Ge₂O₆Th (space group C2/c, no. 15); ML-r2SCAN meta-GGA; heat capacity per unit mass at constant volume and 298 K 0.36 J/g·K
B₂Si₃ (space group P-3m1, no. 164); ML-r2SCAN meta-GGA; heat capacity per unit mass at constant volume and 298 K 0.80 J/g·K
lead(IV) sulfide (space group Pa-3, no. 205); ML-r2SCAN+rVV10; heat capacity per unit mass at constant volume and 298 K 0.26 J/g·K
AgGa₂NaTe₄ (space group I-4, no. 82); ML-r2SCAN+rVV10; heat capacity per unit mass at constant volume and 298 K 0.24 J/g·K
AgY2CuS4 (space group Cmcm); ML-r2SCAN meta-GGA; heat capacity per unit mass at constant volume and 298 K 0.39 J/g·K
CaH₂Mn₂NaP₃Se₁₂ (space group C2/c, no. 15); ML-r2SCAN+U; heat capacity per unit mass at constant volume and 298 K 0.38 J/g·K
Ba₂F₁₂GaY₂ (space group P-1, no. 2); ML-r2SCAN meta-GGA; heat capacity per unit mass at constant volume and 298 K 0.50 J/g·K
MnAsO4 (space group Cmmm); ML-r2SCAN+U; heat capacity per unit mass at constant volume and 298 K 0.54 J/g·K
As₂Li₈Te (space group R-3m, no. 166); ML-r2SCAN+rVV10; heat capacity per unit mass at constant volume and 298 K 0.71 J/g·K
MoN₄Sc₂ (space group P2/c, no. 13); ML-r2SCAN meta-GGA; heat capacity per unit mass at constant volume and 298 K 0.52 J/g·K
BaLiSb (space group Pnma, no. 62); ML-r2SCAN+rVV10; heat capacity per unit mass at constant volume and 298 K 0.26 J/g·K
BiCsO₂ (space group C2/c, no. 15); ML-r2SCAN meta-GGA; heat capacity per unit mass at constant volume and 298 K 0.24 J/g·K
BaSrPt (space group R-3m); ML-r2SCAN meta-GGA; heat capacity per unit mass at constant volume and 298 K 0.17 J/g·K
BrCa₂ClF₂ (space group P4mm, no. 99); ML-r2SCAN+rVV10; heat capacity per unit mass at constant volume and 298 K 0.58 J/g·K
iron(III) iodide (space group P312, no. 149); ML-r2SCAN+U+rVV10; heat capacity per unit mass at constant volume and 298 K 0.22 J/g·K
AgSbOSe (space group P4/nmm); ML-r2SCAN meta-GGA; heat capacity per unit mass at constant volume and 298 K 0.29 J/g·K
BaSi2B2O8 (space group Pnma); ML-r2SCAN meta-GGA; heat capacity per unit mass at constant volume and 298 K 0.55 J/g·K
Mg2MoO4(SO3) (space group P2); ML-r2SCAN meta-GGA; heat capacity per unit mass at constant volume and 298 K 0.66 J/g·K
La10Si3Pt15Pb6 (space group P1); ML-r2SCAN meta-GGA; heat capacity per unit mass at constant volume and 298 K 0.15 J/g·K
Cr₄MgMnSe₈ (space group F-43m, no. 216); ML-r2SCAN meta-GGA; heat capacity per unit mass at constant volume and 298 K 0.36 J/g·K
Sr2(AsO4)(OH) (space group Ama2); ML-r2SCAN meta-GGA; heat capacity per unit mass at constant volume and 298 K 0.50 J/g·K
Ba₃O₄Zn (space group I4/mcm, no. 140); ML-r2SCAN meta-GGA; heat capacity per unit mass at constant volume and 298 K 0.33 J/g·K
GeH₂S₄Sr (space group I-42m, no. 121); ML-r2SCAN meta-GGA; heat capacity per unit mass at constant volume and 298 K 0.54 J/g·K
I₆LaRb₃ (space group P4₂/m, no. 84); ML-r2SCAN+rVV10; heat capacity per unit mass at constant volume and 298 K 0.21 J/g·K